ML estimates for possibly hypothetical materials (not simulated directly)

| Formula | Method | Closest atomic contact across the interface [Å] |
|---|---|---|
| Fm-3m NaF(100) on P42/mnm MgTa2O6(100) | ML-r²SCAN+rVV10 | 2.0 |